ML-hybrid DFT (HSE06) gives Hf₇BiMo₇AsSe₇N (space group Pmm2) a predicted band gap of 0.00 eV.